These calculated values have been blurred a little, so none is exact.

Method: approximate HSE06; property: transition level above valence band (+3/+2); structure: Al on Ga's site next to interstitial N in wurtzite GaN (P63mc); value: -0.07 eV.
What does approximate r2SCAN give for the transition level above valence band (+1/0) of a complex of a substitutional boron impurity at the silicon site and a substitutional boron impurity at the silicon site in beta-silicon nitride (P6$_{3}$/m, hexagonal) (remark: the host may rearrange around B_Si–B_Si(+1); the host may rearrange around B_Si–B_Si(0))? about 0.32 eV.
Using approximate r2SCAN, we find that the transition level above valence band (0/-1) for a complex of a gallium monovacancy and a substitutional oxygen impurity at the phosphorus site in cubic gallium phosphide is -0.37 eV.
The predicted transition level above valence band (0/-1) for a complex of a substitutional zinc impurity at the tin site and a substitutional antimony impurity at the tin site in rutile tin dioxide (P4$_{2}$/mnm, tetragonal), using approximate r2SCAN, is 0.22 eV.
The approximate r2SCAN value of the transition level above valence band (+3/+2) for a complex of a substitutional gallium impurity at the zirconium site and a substitutional carbon impurity at the oxygen site in monoclinic zirconia is 2.3 eV.
